Machine-learning estimates for known or invented materials (not first-principles results).

With ML-r2SCAN+rVV10, quasi-harmonic to first order, we obtain for KInP (C2/m) an average linear CTE at 300 K (r2SCAN) of 17 10⁻⁶/K.